compound; symmetry; functional; remark; result
Si₀.₆₂La₀.₃₂Al₀.₀₆O₁.₀₄₁N₀.₅₁₃ glass; -; ML-DFT-r2SCAN; a learned potential made the glass; predicted gap with tail states 3.3 eV
Ti₂₁Sb₁₅Se₆₄ glass; -; ML-r2SCAN+rVV10; a learned potential made the glass; Young's modulus 29 GPa
ML GeS/Y(0001) interface; -; ML-r2SCAN+rVV10 with HSE06 band edges; this method failed a lab check; electron barrier 1.1 eV
C₃₀H₂₄CoN₄O₈; P1̄, No. 2; ML-DFT-HSE06; -; predicted band gap 3.1 eV